# Learned estimates of DFT results for materials that may not exist

amorphous Co76B22Lu2 by ML-DFT (r2SCAN) (remark: a learned potential made the glass) -> mean nearest-neighbour bond distance 2.412 angstrom
amorphous Zr₀.₇₂P₀.₂₈ by ML-DFT (r2SCAN) (remark: a learned potential made the glass) -> mean nearest-neighbour bond distance 3.050 angstrom
amorphous Se₀.₆₆Sb₀.₂Te₀.₁₄ by ML-r²SCAN+rVV10 (remark: a learned potential made the glass) -> mean nearest-neighbour bond distance 2.594 angstrom
amorphous Sc₀.₆₄La₀.₁₃Si₀.₁₄W₀.₀₉O₁.₇ by ML-r²SCAN+rVV10 (remark: a learned potential made the glass) -> mean nearest-neighbour bond distance 2.105 angstrom